Properties predicted by machine learning for known or invented materials.

Crystal	Functional	Remark	Ec(insulator) - Ec(semiconductor) [eV]
Ca0.6Zr0.4O1.4/monolayer MoTe2 interface	ML-r²SCAN with hybrid band edges	a learned potential made the glass; this method failed a lab check	2.81
Ti0.6Nb0.4O2.2/4H-SiC interface	ML-r²SCAN with hybrid band edges	a learned potential made the glass; this method failed a lab check	-0.29
Si0.6Zr0.4O2/monolayer MoSe2 interface	ML-r²SCAN with hybrid band edges	a learned potential made the glass; this method failed a lab check	1.93
Hf0.8Pr0.2O1.9/monolayer MoTe2 interface	ML-r²SCAN with hybrid band edges	a learned potential made the glass; this method failed a lab check; 4f levels left out	2.17
amorphous Zr0.6Sc0.4O1.8 on monolayer MoSe2	ML-r²SCAN with hybrid band edges	a learned potential made the glass; this method failed a lab check	1.82
Y0.8Si0.2S1.6/4H-SiC interface	ML-r²SCAN with hybrid band edges	a learned potential made the glass; this method failed a lab check	0.35
Ge0.6Al0.4O1.8/Si interface	ML-r²SCAN with hybrid band edges	a learned potential made the glass; this method failed a lab check	0.71
Zr0.9Hf0.1O1.9/4H-SiC interface	ML-r²SCAN with hybrid band edges	a learned potential made the glass; this method failed a lab check	0.31
amorphous Nb0.7Mg0.3O2.05 on SiGe	ML-r²SCAN with hybrid band edges	a learned potential made the glass; this method failed a lab check	0.79
Pr0.7Zn0.3O1.35/4H-SiC interface	ML-r²SCAN with hybrid band edges	a learned potential made the glass; this method failed a lab check; 4f levels left out	-0.45
Si0.7Hf0.3O2/4H-SiC interface	ML-r²SCAN with hybrid band edges	a learned potential made the glass; this method failed a lab check	2.24
Si0.6La0.4O1.8/InGaAs2 interface	ML-r²SCAN with hybrid band edges	a learned potential made the glass; this method failed a lab check	3.81